A fitted model's guesses for possibly hypothetical materials

Ag$_{5}$F$_{8}$Y (I-4m2) | ML-r2SCAN shifted to the HSE06 gap | onset of direct absorption at 1 per μm: 3.17 eV